Crystal & Theory & Remark & Gravimetric density [g/cm³] \\
\hline
Co89As11 metallic glass & ML-r2SCAN+rVV10 & a learned potential made the glass & 8.70 \\